Surrogate-model predictions

At the ML-r2SCAN+rVV10 level, Pm-3m ZrIr3(100) on Fm-3m Ag(110) shows a work of separation of 3.31 J/m².